# Values estimated by a neural network for real and hypothetical materials (not simulated directly)

Y3MnNiAs3S8 (Cmm2) / ML-DFT (r2SCAN) / predicted band gap 0.15 eV
CuTcO₃·H₂O (No. 62), vanadium atom occupying a technetium lattice site, growth conditions giving the lowest defect formation energy / ML-r²SCAN+rVV10 with HSE06 band edges (remark: further charges may be stable) / formation energy with Fermi level in mid gap 0.85 eV
PbAg8S5 (P21/m) / ML-DFT (r2SCAN) / hole mass 0.85 m_e
RhHg₉Sn₇TaFr₆ (No. 2) / ML-DFT (r2SCAN) / predicted band gap 0.32 eV
Si (111) on top of Si (110) / ML-r²SCAN+rVV10 with HSE06 band edges / valence offset (film less substrate) 0.10 eV
AlZn₂CsS₄ (No. 121), (101) facet, from the bulk band edges / ML-hybrid DFT (HSE06) / ionization potential 5.98 eV
Nd₃N₂ (No. 164), (101̄1) facet / ML-DFT (r2SCAN) / surface energy 0.96 J/m²
Co₂CaBaCs₂F₁₂ (No. 4) / ML-r²SCAN+U and HSE06 / electronic permittivity 2.30
lithium zinc arsenide (LiZnAs) (No. 25) / ML-DFT (r2SCAN) / energy of formation -0.58 eV per atom
Ca2CuO2Br (R-3m) / ML-hybrid DFT (HSE06) / electronic permittivity 3.53
film of Lu₃V on a-Al₂O₃, with 7 O/nm² at the interface / ML-DFT (r2SCAN) (remark: a learned potential made the glass) / unrelaxed work of separation 3.13 J/m²
PuY₃Cs₃S₈ (No. 6) / ML-r²SCAN+rVV10 / mean electron mass 10.9 electron masses